Neural-network predictions for known or invented materials

With ML-DFT-r2SCAN, we obtain for the (010) orthorhombic InLiSe2 surface (from the bulk band edges) a valence band maximum below the vacuum level of 6.33 eV. Calculations on the (111) double perovskite ErBa2SbO6 surface (from the bulk band edges) with ML-DFT-HSE06 (remark: 4f levels left out) yield a valence band maximum below the vacuum level of 3.94 eV. With ML-r²SCAN+rVV10, we obtain for the (001) ScAsTe surface in Pnma (from the bulk band edges) a valence band maximum below the vacuum level of 4.91 eV. With ML-r²SCAN+rVV10, we obtain for the (001) surface of C6H12S2O6As2Zn2 in P21/c (from the bulk band edges) a valence band maximum below the vacuum level of 6.07 eV. Calculations on the (01-13) Sn2RbCsP2 surface in P3m1 (from the bulk band edges) with ML-DFT-HSE06 yield a valence band maximum below the vacuum level of 2.86 eV. With ML-DFT-HSE06, we obtain for the (112) β-ThCl4 surface (from the bulk band edges) a valence band maximum below the vacuum level of 8.73 eV. Calculations on the (100) CdMg2K3PO7 surface in P-4m2 (from the bulk band edges) with ML-DFT-HSE06 yield a valence band maximum below the vacuum level of 5.05 eV. Calculations on the (11-20) surface of Bi6UO12 in R-3 (from the bulk band edges) with ML-DFT-r2SCAN yield a valence band maximum below the vacuum level of 5.02 eV. With ML-r²SCAN+rVV10, we obtain for the (112) Al5P3Se3 surface in Pmm2 (from the bulk band edges) a valence band maximum below the vacuum level of 5.69 eV. With ML-DFT-HSE06, we obtain for the (001) surface of Ba2B2Se5 in P212121 (from the bulk band edges) a valence band maximum below the vacuum level of 5.63 eV. With ML-DFT-r2SCAN, we obtain for the (010) surface of Sr2AlSbO5 in Pbcm (from the bulk band edges) a valence band maximum below the vacuum level of 4.19 eV. With ML-r²SCAN+rVV10, we obtain for the (111) RbH surface in Fm-3m (from the bulk band edges) a valence band maximum below the vacuum level of 3.20 eV. Calculations on the (001) TlHP2O7 surface in P21/c (from the bulk band edges) with ML-DFT-HSE06 yield a valence band maximum below the vacuum level of 9.35 eV. Calculations on the (001) surface of Cs2MgF4 in I4/mmm (from the bulk band edges) with ML-DFT-r2SCAN yield a valence band maximum below the vacuum level of 5.98 eV. With ML-DFT-r2SCAN, we obtain for the (100) Zn2Ge3O8 surface in C2/m (from the bulk band edges) a valence band maximum below the vacuum level of 6.60 eV. With ML-DFT-HSE06, we obtain for the (112) surface of Li2PaUN4 in I-4m2 (from the bulk band edges) a valence band maximum below the vacuum level of 3.77 eV.